Surrogate-model predictions for real and hypothetical materials:

Na$_2$Te$_2$SrBi$_2$ (No. 166) / ML-G0W0 with spin-orbit coupling / predicted E$_g$ 0.7 eV
PaVSiO$_7$ (No. 198) / ML-r2SCAN+U / hole effective mass 7 mₑ